Estimates from a network trained on simulations for real and hypothetical materials (not first-principles results).

When paired Ca-on-Cu and Cu-on-Ca antisites in CuCaSb2O7 (P21/c) (charge: 0) is calculated with ML-DFT-r2SCAN, the ΔE for site exchange of a nearby atom pair is 1.79 eV.